Calculated results with some random noise added

Q: What does approximate HSE06 give for Al substituting for Zr paired with substitutional N on the O sublattice in HfZrO4 (space group Pc) (an ordered alloy)?
A: The binding energy for Al_Zr(-1) + N_O(-1) → Al_Zr–N_O(-2) is -0.77 eV.

Task: estimate the approximate HSE06 result for the H_i-O_i pair in silicon.
Answer: binding energy (positive if they attract) (H_i(-1) + O_i(0) → H_i–O_i(-1)) 0.42 eV

Task: estimate the approximate HSE06 result for Al on Hf's site next to Lu on Hf's site in monoclinic HfO2.
Answer: binding energy associated with Al_Hf(-1) + Lu_Hf(-1) → Al_Hf–Lu_Hf(-2) -0.14 eV

Q: What does approximate HSE06 give for a nearest-neighbor pair of a missing Ga atom and B substituting for Ga in wurtzite GaN (space group P63mc) (remark: B_Ga–v_Ga can rearrange into a lower defect)?
A: The binding energy of the 0 complex is 0.38 eV.